Within ML-DFT (r2SCAN), Mg2Cu2SiB3 (space group P1, No. 1) is found to have a cohesive energy of 4.40 eV/atom.
Pt3IrPd12 (space group P4/mmm) was studied in ML-DFT (r2SCAN), where its resistivity times mean free path along best axis equals 6.60 ×10⁻¹⁶ Ω m².
Within ML-DFT (r2SCAN), Sr3Mg4Ta4 (space group Immm) is found to have an interband ε2 (5 eV) of 3.79.
GeMg7Mo16O32 (space group I-42m) was studied in ML-r2SCAN+U, where its magnetisation equals 0.003 T.
Within ML-r2SCAN+rVV10, Co2Ga2O (space group C2/m, No. 12) is found to have a states at the Fermi level of 0.258 per eV per atom.
Within ML-DFT (r2SCAN), LaZr5Ta5Pt5 (space group P-6m2, No. 187) is found to have an interband ε2 (0.5 eV) of 77.
Within ML-DFT (r2SCAN), La5PtAg4 (space group P4/mmm, No. 123) is found to have a cohesive energy of 4.10 eV/atom.
Within ML-DFT (r2SCAN), Hf3BN2 (space group Immm, No. 71) is found to have a permittivity at 633 nm (ε1) of -0.2.